compound; method; result
film of Sc2O2S(0001) [P63/mmc] on Zr2N2S(0001) [P63/mmc], lattice match 2; ML-r²SCAN+rVV10 with HSE06 band edges; barrier height for holes going from Sc2O2S to Zr2N2S -0.6 eV
film of CdF2(111) [Fm-3m] on LaNbO4(22-1) [C2/c]; ML-r²SCAN+rVV10 with HSE06 band edges; barrier height for holes going from CdF2 to LaNbO4 -1.9 eV
R-3m ScAlCO(01-12) on Fd-3m Si(111); ML-r²SCAN+rVV10 with HSE06 band edges; barrier height for holes going from ScAlCO to Si 0.2 eV
P42/mnm SnO2(110) on Fm-3m SnTe(110); ML-r²SCAN+rVV10 with HSE06 band edges; barrier height for holes going from SnO2 to SnTe -3.6 eV